Estimates for ideal, clean interfaces

- cubic InSb(100)/chalcopyrite AgGaTe2(101): estimated r2SCAN+rVV10 work of separation 0.61 J/m²
- P63/mmc Co(0001) on I4/mcm Nb5Si3(110): estimated r2SCAN+rVV10 work of separation 4.02 J/m²
- P63/mmc Nb4AlC3(0001) on P-43m Cu3TaSe4(110): estimated r2SCAN+rVV10 (remark: this method failed a lab check: work of separation) work of separation 1.78 J/m²
- cubic MgAl2O4(100)/palmierite-type Ba3V2O8(01-15): estimated r2SCAN+rVV10 work of separation 1.6 J/m²
- orthorhombic Ni2Si(100)/β-Li3Sb(100): estimated r2SCAN+rVV10 (remark: this method failed a lab check: work of separation) work of separation 2.01 J/m²
- Pm-3m BaNbO3(110) on Fm-3m Au(111): estimated r2SCAN+rVV10 work of separation 1.28 J/m²
- hexagonal Hf2S(10-12)/cubic MgAg(100): estimated r2SCAN+rVV10 work of separation 2.75 J/m²
- Ce(001) bonded to MoO3(100) (molybdite type): estimated r2SCAN+rVV10 (remark: this method failed a lab check: a work of adhesion's change between two substrates) work of separation 4.69 J/m²
- hexagonal NbSi2(0001)/trigonal ZrS2(0001): estimated r2SCAN+rVV10 (remark: this method failed a lab check: work of separation) work of separation 0.88 J/m²
- rhombohedral Ni3S2(10-11)/α-Th(100): estimated r2SCAN+rVV10 work of separation 3.01 J/m²
- cubic MgAg(100)/cubic CsPbF3(100): estimated r2SCAN+rVV10 (remark: this method failed a lab check: work of separation) work of separation 1.03 J/m²
- I4/mmm Pa(110) on I4/mmm SrGa4(112): estimated r2SCAN+rVV10 work of separation 2.25 J/m²